Properties predicted by machine learning for materials that may not exist (not calculations):

TaCo4Be3 (P4/mmm, #123) | ML-r2SCAN | modulus of rigidity (G) 131 GPa
Er deposited on AlP (110) | ML-r2SCAN | interfacial energy -1.9 J/m^2